La$_3$YMg$_2$Zn$_4$GaGe$_5$ (space group P1) by ML-r²SCAN → absorptive part of the interband relative permittivity at 1.25 eV 23.9
Y2AlSi (space group P21/m) by ML-r²SCAN → absorptive part of the interband relative permittivity at 1.25 eV 14.1
CaLa2Mg3Zn2In4 (space group Cmm2) by ML-r²SCAN → absorptive part of the interband relative permittivity at 1.25 eV 39.7
SrHoScZn$_4$Ga$_2$ (space group P6$_3$/mmc) by ML-r²SCAN → absorptive part of the interband relative permittivity at 1.25 eV 28.2